# Surrogate-model predictions for real and hypothetical materials (not first-principles results)

ML-r2SCAN run on PtPd2V2 [Cmmm] finished: predicted Eg = 0.00 eV
ML-r2SCAN run on BeRu2CoZr [P4/mmm] finished: predicted Eg = 0.00 eV
ML-r2SCAN run on Mo12Zn7AlHf4 [F-43m] finished: predicted Eg = 0.00 eV
ML-r2SCAN run on Pb3La12Ca7O15 [I41/amd] finished: predicted Eg = 0.00 eV
ML-r2SCAN+rVV10 run on ULiRbSe3 [Cmcm] finished: predicted Eg = 0.61 eV
ML-r2SCAN run on Al3Hf5C4 [C2/m] finished: predicted Eg = 0.00 eV
ML-r2SCAN run on La2SiSnSbN [R3m] finished: predicted Eg = 0.00 eV
ML-MS2 run on MgHf9Te2O26 [P1] finished: predicted Eg = 2.56 eV
ML-r2SCAN run on Zr2YN3 [P4/mmm] finished: predicted Eg = 0.00 eV
ML-r2SCAN+rVV10 run on Pd3NiSe8 [C2/m] finished: predicted Eg = 0.00 eV
ML-r2SCAN+U run on SnTiO4 [Cmmm] finished: predicted Eg = 2.31 eV
ML-r2SCAN+U run on CuHoLaBaO5 [Cmmm] (remark: 4f levels left out) finished: predicted Eg = 1.72 eV
ML-r2SCAN run on Hf7TeO16 [C2] finished: predicted Eg = 3.56 eV
ML-r2SCAN+rVV10 run on Ga8Zn4Cd2PbS20 [P1] finished: predicted Eg = 1.39 eV
ML-r2SCAN run on Sn2Ga8Zn7Al [C2/m] finished: predicted Eg = 0.00 eV
ML-r2SCAN run on In2Sb [P63/mmc] finished: predicted Eg = 0.00 eV